Within ML-DFT-r2SCAN, HfGe2 on SiGe(001) is found to have a specific interfacial energy of 1.0 J/m2.